formula, method, remark, static relative permittivity
"a-Al2O3-BaO (37 mol% Al2O3, balance BaO)", ML-r2SCAN, a learned potential made the glass, 12
a-Ca52C34N14 (1.921 g/cm3), ML-r2SCAN, a learned potential made the glass, 13
"a-Al2O3-HfO2-ZrO2 (30.7 mol% Al2O3 and 14.4 mol% ZrO2, balance HfO2)", ML-r2SCAN, a learned potential made the glass, 15
"a-ZrO2-Nb2O5-La2O3 (19.6 mol% Nb2O5 and 15.5 mol% La2O3, balance ZrO2)", ML-r2SCAN, a learned potential made the glass, 24
amorphous Ge32Se30Te20S18, ML-r2SCAN, a learned potential made the glass, 11
amorphous Ga60Li35B5 oxide, ML-r2SCAN, a learned potential made the glass, 10
"a-ZrO2-PbO (40 mol% PbO, balance ZrO2)", ML-r2SCAN, a learned potential made the glass, 23
amorphous SiO2/Na2O-doped TiO2 (9.4 mol% SiO2 and 4.7 mol% Na2O), ML-r2SCAN, a learned potential made the glass, 24